Predictions of a model fitted to DFT for materials that may not exist

Ba6CdZrB6O18 in R-3, No. 148, oxygen monovacancy; ML-HSE06 (remark: further charges may be stable); (0/-1) defect level above the top of the valence band 5.17 eV
GaSb(110) grown on BaSnO3(110); ML-r2SCAN+rVV10 (remark: this method failed a lab check); work of separation 1.22 J m-2
La5Cu2Zn5 in C2/m; ML-r2SCAN; ħω_p 2.75 eV
Sr6Ga18Ag2Pd5 in C222; ML-r2SCAN; direction-averaged coefficient of linear thermal expansion (CLTE) at 300 K 16.6 ppm/°C
VBrClO4F3 (101) in P21/c, No. 14; ML-r2SCAN; valence band maximum below the vacuum level 8.66 eV
Tl2Al2ErLiO8 (10-11) in R-3c, No. 167, from the bulk band edges; ML-HSE06 (remark: 4f levels left out); valence band maximum below the vacuum level 7.33 eV
CsBr(100)/In2S3(001); ML-r2SCAN+rVV10 with HSE06 band edges; valence band offset of CsBr with respect to In2S3 -0.93 eV
Ag3Sn2Ge3Bi6 in I-43m, (110) surface; ML-r2SCAN; surface energy σ 0.40 J m-2
Mg5InGa9Te20 in I-4, (120) surface; ML-r2SCAN+rVV10; surface energy σ 0.51 J m-2
amorphous silicon lanthanum phosphorus oxide (Si0.4La0.33P0.27O1.97); ML-r2SCAN (remark: a learned potential made the glass); dielectric constant κ (static) 9.6
Mg3SeS2 (10-13) in P-3m1, No. 164; ML-r2SCAN+rVV10; surface energy σ 0.72 J m-2
Cs6TlGaSb4 in I222, Pb on Tl's site; ML-HSE06 (remark: further charges may be stable); (0/-1) defect level above the top of the valence band 0.76 eV